Surrogate-model predictions

At the ML-predicted r2SCAN+rVV10 level, ScNi2 (111) (Fd-3m) grown on CuAu3 (100) (Pm-3m) shows a work of separation (WoS) of 3.7 J/m^2.
At the ML-predicted r2SCAN+rVV10 level, Nb (110) (Im-3m) grown on Sc5Si3 (0001) (P6_3/mcm) shows a work of separation (WoS) of 3.4 J/m^2.